Within ML-r2SCAN, TiB2/Si(111), with Se segregation is found to have an interface energy of 1.87 J/m².
Sr5Ge3/ZnS(110) was studied in ML-r2SCAN, where its interface energy equals -1.30 J/m².
Nb3Ge/GaN(000-1) was studied in ML-r2SCAN, where its interface energy equals 0.66 J/m².
ZrIr2/6H-SiC(0001) was studied in ML-r2SCAN, where its interface energy equals 1.20 J/m².
WB2 on InGaAs2(110) was studied in ML-r2SCAN, where its interface energy equals 1.80 J/m².
VGe2 on Cd2SeTe(001) was studied in ML-r2SCAN, where its interface energy equals 1.06 J/m².
YIr/CdS(0001) was studied in ML-r2SCAN, where its interface energy equals -1.09 J/m².
LuB2/GaAs(110) was studied in ML-r2SCAN, where its interface energy equals 0.86 J/m².
RuAl/BeTe(110) was studied in ML-r2SCAN, where its interface energy equals 1.02 J/m².
Ir/ZnO(0001) was studied in ML-r2SCAN, where its interface energy equals 2.38 J/m².
ScPd3/GaSb(001) was studied in ML-r2SCAN, where its interface energy equals 0.31 J/m².
NbNi3 on Cd2SeTe(110) was studied in ML-r2SCAN, where its interface energy equals 1.11 J/m².
HfRh3 on BP(110) was studied in ML-r2SCAN, where its interface energy equals 1.02 J/m².
GdSi2/6H-SiC(000-1) was studied in ML-r2SCAN, where its interface energy equals 1.53 J/m².
Ca5Ag3/Ge(001) was studied in ML-r2SCAN, where its interface energy equals -0.76 J/m².
Within ML-r2SCAN, Pd3Pb/GaAs(001) is found to have an interface energy of 0.35 J/m².
MoPt2Si3/InAlAs2(001) was studied in ML-r2SCAN, where its interface energy equals 0.81 J/m².
Within ML-r2SCAN, VIr3 on Si(111), with segregated In is found to have an interface energy of 0.12 J/m².
RuAl on GaSb(001) was studied in ML-r2SCAN, where its interface energy equals 0.90 J/m².
Within ML-r2SCAN, ZrZn/Ga2AsSb(001) is found to have an interface energy of -0.09 J/m².
Zr5Si3 on ZnO(10-10) was studied in ML-r2SCAN, where its interface energy equals -1.41 J/m².
RhGa on GaN(10-10) was studied in ML-r2SCAN, where its interface energy equals 1.67 J/m².
Within ML-r2SCAN, HfAl3/Si(110), with In segregation is found to have an interface energy of 1.18 J/m².
Within ML-r2SCAN, PtTe on InAs(001) is found to have an interface energy of 0.55 J/m².